Estimates, from a fitted model

For each compound: ML-estimated Debye θ [K]; ML-estimated Vickers hardness H_V [gigapascals]; ML-estimated bulk modulus [gigapascals]; ML-estimated mean atomic volume [Å³]
Ce2Si is 210, 2.8, 44.0, 28
WTe1.3Ta0.7 is 170, 3.1, 56, 22
Ca0.04Sr0.96Co1.96As2 is 260, 4.8, 64, 18.4
Re0.37W0.63 (#217) is 340, 10, 354, 15.4
Ba11Re4O24 is 280, 5.4, 97, 15.9
HfTaTi is 170, 3.1, 117, 19.4
CaNi3Pd4O12 is 480, 11, 188, 10.2
NdMnPO0.7F0.3 is 300, 4.9, 84, 17.3
Mg4As6Ru7 (#229) is 330, 7.0, 148, 15.4
Er6Tl2Zn is 190, 2.1, 60, 26
Cd2S2O7 is 340, 2.8, 59, 12.8
TaNbB3 (Cmcm) is 690, 26, 293, 9.8
Mn3Fe2Ge3 is 370, 5.1, 102, 13.4
TiP2 is 640, 10, 151, 14.4
Sr2Eu3I13 is 110, 0.78, 16.1, 42
Sb7O3 is 220, 2.4, 50, 22
CoMo2O2(PO4)2 is 480, 9, 99, 11.9
Ta0.064Nb0.736CoSb is 360, 7.4, 142, 17.8
SrLuFe2AgGe3 is 280, 4.5, 86, 19.0
CeFeGe (#109) is 260, 6.1, 78, 20
Y13Al21Cu6 is 410, 6.0, 82, 19.8
Co2AgS2 is 280, 2.5, 83, 15.5
Ru0.47Rh0.53 is 500, 2.4, 288, 13.6
Te5Ge3 is 150, 1.2, 19.4, 32
AlGaNd is 330, 3.8, 69, 23
ScCa13 is 230, 0.45, 19.1, 43
LaB2Os2 is 310, 11, 188, 15.3
CoS0.564Te1.316 is 300, 4.3, 85, 19.2
Nb0.35Mo0.65B2 is 770, 21, 283, 8.7
TmMn4 is 330, 5.1, 95, 15.7
Ba0.19K0.81SbO3 is 440, 4.5, 102, 14.9
Nb2V2.69Si1.31 is 430, 12, 185, 14.8